Rough figures, taken from calculations and perturbed at random.

The approximate DFT-HSE06 prediction for the migration energy along [0 0 1] of interstitial Be diffusion in zircon-type ZrSiO4 (I41/amd, no. 141, doubly positive) is about 0.60 eV.
With the approximate DFT-r2SCAN functional, the segregation energy at the most favorable site for Ta-doped Pt at 500 K works out to about -0.11 eV.
System: the YSi/GaSb (100) contact (remark: this method failed a lab check: a barrier's change between two contacts on one III–V crystal; this method failed a lab check: a barrier's change between two nitrides or other such compounds on Si or Ge); functional: approximate r2SCAN with HSE06 band edges; n-type Schottky barrier: 0.5 eV.
For a system consisting of a N–S defect pair (N_{C}–S_{C}) in 4H-silicon carbide (P63mc, no. 186), the approximate DFT-r2SCAN binding energy E_b (energy released on pairing) for N_{C}⁺ + S_{C}⁺ ⇌ (N_{C}–S_{C})²⁺ is about -0.60 eV.
Method: approximate DFT-r2SCAN; property: upper bound to the energy barrier for migration in three dimensions; structure: diffusion of the Cl_{O}-V_{O} complex in rutile tin dioxide (P42/mnm, no. 136, singly positive) (remark: The lowest form has the vacancy as far from the guest as the definition allows, so they may repel, and be kept together only by the definition); value: 3.92 eV.
